Rough figures, taken from calculations and perturbed at random

According to approximate HSE06, a N_O-Y_Hf pair in polar orthorhombic hafnium(IV) oxide (space group Pca21, no. 29) has a transition level ε(+1/0) measured from the VBM of 1.82 eV. At the approximate HSE06 level, a V_Si-O_i pair in β-trisilicon tetranitride (remark: the host may rearrange around v_Si–O_i(-5); v_Si–O_i(-5) may not be converged; the host may rearrange around v_Si–O_i(-6); v_Si–O_i(-6) may not be converged; v_Si–O_i can rearrange into a lower defect) shows a transition level ε(-5/-6) measured from the VBM of 4.35 eV. According to approximate HSE06, an Al_Ga-V_O pair in indium gallium zinc oxide (InGaZnO4) (space group P2/m, no. 10) (ordered mixed crystal) has a transition level ε(+2/0) measured from the VBM of 2.49 eV. According to approximate HSE06, C on O's site next to In on Ga's site in beta-Ga2O3 (space group C2/m) has a transition level ε(-1/-2) measured from the VBM of 3.27 eV. At the approximate HSE06 level, a W_Hf-V_O pair in ordered Hf0.5Zr0.5O2 (space group Pc, no. 7) (ordered mixed crystal) (remark: some electrons of W_Hf–v_O(-3) may be the host's own) shows a transition level ε(-2/-3) measured from the VBM of 4.87 eV. According to approximate HSE06, Ca on Zr's site next to a vacancy of O in monoclinic ZrO2 (space group P21/c) (remark: the host may rearrange around Ca_Zr–v_O(+2); a lower state of Ca_Zr–v_O(+2) may be missing) has a transition level ε(+2/0) measured from the VBM of 0.87 eV. According to approximate HSE06, C on O's site next to Zr on Al's site in alpha-Al2O3 (space group R-3c) (remark: C_O–Zr_Al(+4) may not be converged; the host may rearrange around C_O–Zr_Al(+4)) has a transition level ε(+4/+3) measured from the VBM of 1.71 eV. According to approximate HSE06, a Hf_Si-O_i pair in low quartz (silicon(IV) oxide) (remark: Hf_Si–O_i(+1) is lower with its parts further apart) has a transition level ε(+2/+1) measured from the VBM of 1.44 eV. According to approximate HSE06, interstitial C next to interstitial H in C (space group Fd-3m) has a transition level ε(0/-1) measured from the VBM of 3.81 eV.